Predictions of a model fitted to DFT for real and hypothetical materials (not first-principles results):

We ran ML-DFT-r2SCAN on intermetallic Ga2Hg3 (space group R-3c) and found that its predicted VBM–CBM gap is 0.0 eV.